Estimated by a model fitted to DFT

When the 0 state of N on the C site paired with a C vacancy in 3C-SiC is calculated with ML-estimated r2SCAN, the rate-limiting migration barrier is 3.82 eV.
We ran ML-estimated HSE06 on Sc_i(+3) in diamond and found that its migration barrier is 2.37 eV.
When C(i) in the +2 charge state in ZnTe [F-43m] (zinc-blende) is calculated with estimated r2SCAN, the migration barrier is 0.69 eV.